| compound | space group | case | method | remark | result |
|---|---|---|---|---|---|
| Tc12NaCl25 | #2 | - | ML-r2SCAN with spin–orbit coupling | - | valence-band spin-splitting strength αv 0.0000 eV Å |
| Al7NiY2 | #109 | - | ML-r²SCAN | - | elastic constant C66 59.7 GPa |
| PuLiTl2Br6 | #14 | - | ML-r2SCAN+U | - | magnetisation μ0M 0.180 T |
| NdMoN3 | Cmcm | - | ML-r2SCAN shifted to the HSE06 gap | - | ideal solar conversion efficiency of a 0.5 micron thick PV cell without phonon-assisted absorption 15.5 % |
| In6Pd4Ba | #121 | - | ML-r²SCAN | - | transverse acoustic velocity 1.94 km/s |
| Mo4K2O13 | #7 | - | ML-r²SCAN | - | hole DOS mass mdh 9.3 m_e |
| Mo4TbNa5O16 | #88 | - | ML-r²SCAN | 4f levels left out | estimated dE_g/d ln V 0.05 eV |
| Nb2TiCoO8 | #5 | T = 300 K | ML-r2SCAN+U | - | median vg (heat carriers) 3.40 km/s |